Estimated by a model fitted to DFT

Within estimated HSE06, a H interstitial defect complexed with vanadium on the C site in 4H-carborundum in P6_3mc, #186 (remark: shallow levels aren't counted) is found to have an acceptor ionization energy (−/0) of 2.58 eV.
Within ML-predicted HSE06, a V_Al-Li_Al pair in alpha-aluminum(III) oxide is found to have a binding energy Eb for Li_Al^{2-} + V_Al^{0} ⇌ (Li_Al–V_Al)^{2-} (energy cost of separating the pair) of 0.65 eV.
Within ML-predicted HSE06, a H_i-Li_Hf pair in monoclinic hafnium(IV) oxide (remark: shallow levels aren't counted) is found to have a (2−/0) transition level below the conduction band of 4.21 eV.
Within ML-predicted HSE06, a Cl_i-Si_O pair in baddeleyite (zirconium(IV) oxide) is found to have a binding energy Eb for Si_O^{+} + Cl_i^{0} ⇌ (Si_O–Cl_i)^{+} (energy cost of separating the pair) of 1.63 eV.